CoF3 (R-3c, No. 167)
functional: ML-DFT (r2SCAN)
ε_s: 7.7

Sc2FeP (R-3m, No. 166)
functional: ML-hybrid DFT (HSE06)
estimated electronic band gap: 0.00 eV

ordered Sr0.5Ca0.5Se (P21/c, No. 14)
functional: ML-DFT (r2SCAN)
estimated electronic band gap: 2.74 eV

TaBe2SiC2O10 (Pnma, No. 62)
functional: ML-r2SCAN, quasi-harmonic to first order
direction-averaged linear expansion coefficient α_L(300 K) computed with the r2SCAN functional: 3.6 ppm/°C

Zr2Ru4ZnAl (I4/mmm, No. 139)
functional: ML-DFT (r2SCAN)
ΔE_f: -0.54 eV/atom

amorphous Co88Na8C4
functional: ML-DFT (r2SCAN)
remark: a learned potential made the glass
formation energy: 0.21 eV/atom

a-Hf28.6Ba2.8Ti2.1Al1O65.6
functional: ML-DFT (r2SCAN)
remark: a learned potential made the glass
DC dielectric constant: 18.2

(010)-oriented MgSnP2 surface (Pna21, No. 33), from the bulk band edges
functional: ML-hybrid DFT (HSE06)
ionisation energy: 5.83 eV

a-Al–Sr–Si–O–N (18.3 at.% Al, 12.3 at.% Sr, 11.9 at.% Si, 45.4 at.% O and 12.1 at.% N)
functional: ML-hybrid DFT (HSE06)
remark: a learned potential made the glass
estimated band gap (tail states included): 4.05 eV

Y2O2S (P-3m1), Mg on Y's site, in the growth that favours it most
functional: ML-r2SCAN with HSE06 band edges
remark: further charges may be stable
ΔH_f (E_F = E_VBM + E_g/2): 0.67 eV

monolayer Sb2Te3 on WSi2(110)
functional: ML-r2SCAN+rVV10 with HSE06 band edges
remark: this method failed a lab check
Schottky barrier Φ_n: -0.22 eV

ordered In0.25Ga0.75 (I-42d, No. 122), In_Ga + Ga_In antisite pair, charge: 0
functional: ML-DFT (r2SCAN)
formation energy of a close antisite pair: 0.14 eV

ScPtSi (Pnma)
functional: ML-DFT (PBEsol)
shear modulus: 76 GPa

C24H30Y2O18P6 (P-1, No. 2)
functional: ML-r2SCAN+rVV10
shear modulus: 9.8 GPa

NiAl4 (I4/m)
functional: ML-DFT (r2SCAN)
electron-phonon resistivity at 300 K: 9.6 micro-ohm cm

K2Mn3S4 (P2/c, No. 13)
functional: ML-hybrid DFT (HSE06)
estimated electronic band gap: 3.35 eV

a-Si27.6Bi6.9O65.5
functional: ML-r2SCAN+rVV10
remark: a learned potential made the glass
formation energy: -2.70 eV/atom

Pm-3n W(110) on P4/nmm LaCuOS(001)
functional: ML-r2SCAN+rVV10
remark: this method failed a lab check
interface separation energy: 3.06 J/m²

Ti4Mn3RuPt2 (R3)
functional: ML-DFT (r2SCAN)
ω_p: 2.38 eV

Ag8GeS6 (Pna21, No. 33), O at the S position
functional: ML-hybrid DFT (HSE06)
remark: further charges may be stable
charge-state transition level (1+/0) referenced to the VBM: 0.11 eV

AlBiO3 (Pna21, No. 33)
functional: ML-DFT (r2SCAN)
ε_s: 38.6

Pt2ZrF8·6H2O (C2/c)
functional: ML-r2SCAN+U+rVV10
bulk modulus K: 33.0 GPa

Ca2MgPd3Cl18 (R3, No. 146)
functional: ML-hybrid DFT (HSE06)
estimated electronic band gap: 2.37 eV

K2ScAlBr6 (R-3, No. 148)
functional: ML-hybrid DFT (HSE06)
estimated electronic band gap: 2.50 eV